ML estimates (not first-principles results)

formula, symmetry, case, theory, ionization energy [eV]
Be2HgSe3(010), "Cc, no. 9", -, ML-r2SCAN+rVV10, 6.02
Mg3ZnAs2O9(0001), "P-3m1, no. 164", -, ML-DFT-r2SCAN, 6.45
TeO2(110), "P2_12_12_1, no. 19", -, ML-r2SCAN+D4, 6.34
GdHBrF, R-3m, (10-17) surface, ML-r2SCAN+rVV10, 6.74
Y2SbAsO6(11-1), "C2, no. 5", -, ML-r2SCAN+rVV10, 5.53
FeNbMoO7(010), "P-1, no. 2", -, ML-r2SCAN+U, 7.49
Gd2YCu3W2O14(100), "P-1, no. 2", -, ML-r2SCAN+rVV10, 5.94
Ba2Bi2O2Te3, C2/m, (20-1) surface, ML-r2SCAN+rVV10, 4.96